monoclinic As3 Ca6 Ge1 S2 (space group #12); ML-DFT-r2SCAN; modulus of elasticity: 78 GPa
BaHf4N6 (space group C2/m); ML-DFT-r2SCAN; modulus of elasticity: 201 GPa
W2TeSe3 (space group P3m1); ML-r2SCAN+rVV10; modulus of elasticity: 90 GPa
Sc2Mo (space group P4/nmm); ML-DFT-r2SCAN; modulus of elasticity: 115 GPa
rhombohedral C1 Ga7 Ge1 N7 (space group #160); ML-DFT-r2SCAN; modulus of elasticity: 291 GPa
triclinic Cs3 K2 Se6 Sm1 (space group #1); ML-DFT-r2SCAN; modulus of elasticity: 21.2 GPa
monoclinic Co2 Ir12 Lu10 Mg1 Ni3 (space group #12); ML-DFT-PBEsol; modulus of elasticity: 180 GPa
Y2HfP3 (space group Fddd); ML-DFT-r2SCAN; modulus of elasticity: 186 GPa
orthorhombic Hf6 Ni3 Se7 Zr2 (space group #63); ML-DFT-r2SCAN; modulus of elasticity: 124 GPa
tetragonal Al2 Cu1 Mg1 Pt2 Ti2 (space group #115); ML-DFT-r2SCAN; modulus of elasticity: 153 GPa
rhombohedral Mo1 Nb3 O12 Sc1 (space group #148); ML-DFT-r2SCAN; modulus of elasticity: 72 GPa
tetragonal Al5 N12 Nb2 Ti6 (space group #139); ML-DFT-r2SCAN; modulus of elasticity: 431 GPa
triclinic Ge3 Ir1 O40 Ti16 (space group #1); ML-DFT-r2SCAN; modulus of elasticity: 212 GPa
Co4ZnMn2Sn (space group P4/mmm); ML-r2SCAN+rVV10; modulus of elasticity: 230 GPa
monoclinic Fe2 Li4 Mo1 O9 Sb1 (space group #15); ML-r2SCAN+U; modulus of elasticity: 167 GPa
rhombohedral H1 Li7 P2 (space group #166); ML-r2SCAN+rVV10; modulus of elasticity: 80 GPa